Estimates, from a fitted model

# ML-estimated high-frequency dielectric constant; ML-estimated band gap energy [electron volts]
Cmcm NiHoCsSe3 is 5.9, 1.0
Mg2Fe2P4O15 is 3.0, 2.6
Mg3Sb2Br12 is 4.0, 3.2
P-3m1 KFeMo2O8 is 3.7, 2.3
Rh3LiO5 is 7.3, 1.6
FeMnTmO5 is 5.7, 1.3
MgBeO2 is 2.9, 8.5
Sc2CoSe4 is 8, 1.1
Sb1.96Bi0.04O3 is 5.0, 3.2
RuAs3 is 20, 0.47
BaH0.82F1.18 is 2.7, 5.4
I-4 Zn0.99Co0.01Ga2S4 is 5.4, 3.5
Cs0.04K0.96CaI3 is 3.3, 5.0
MgNb2O9Sn3 is 5.4, 2.6
As4Si3 is 12, 1.1
Mn3TeS9 is 8, 1.7
NiCu3O2 is 7.1, 2.2
TcPNCl6 is 3.8, 2.1
Nd3Nb3Fe2O15 is 5.0, 2.2
FeCo2F6 is 2.3, 4.9
Ba4SeO7 is 3.6, 3.3
Zr2Dy2O7 is 4.2, 4.8
HfCsF5 is 2.1, 9.5
Cu2MgGeSe4 is 7.6, 1.6
LaCu10AsNb6O25 is 5.3, 2.2
GeO (germanium monoxide) is 6.1, 2.0
CdCo2O4 (cadmium cobaltite) is 5.8, 1.7
IrRb2Se3 is 5.7, 1.1
Bi4PdS4O12 is 4.7, 2.0
TlP3Br16 is 4.4, 2.8
RbFe(WO4)2 is 3.5, 2.5
Pnma TiYbO3 is 5.0, 1.2